Machine-learning estimates (not first-principles results):

When Pb$_{3}$Pt$_{2}$Sn$_{8}$Ti$_{3}$O$_{24}$ [I-4] is calculated with ML-r2SCAN, the electron effective mass m* is 1.70 m0.

When C₇F₁₂AgN₅Se₃ [P1̄] is calculated with ML-r²SCAN+rVV10, the electron effective mass m* is 4.7 m0.

We ran ML-r²SCAN+rVV10 on CdSrK$_{2}$P$_{2}$ [Pmc2$_{1}$] and found that its electron effective mass m* is 0.174 m0.

When Sr3In2(PO4)4 [P21/c] is calculated with ML-r2SCAN, the electron effective mass m* is 0.54 m0.

When SnCoLi$_{4}$O$_{6}$ [C2] is calculated with ML-r²SCAN+U, the electron effective mass m* is 11.6 m0.

We ran ML-r²SCAN+rVV10 on Cu$_{2}$InKI$_{4}$ [I222] and found that its electron effective mass m* is 0.82 m0.

When AuIn3Te5 [R3] is calculated with ML-r²SCAN+rVV10, the electron effective mass m* is 0.194 m0.

When Ho3InS6 [R3] is calculated with ML-r2SCAN, the electron effective mass m* is 0.75 m0.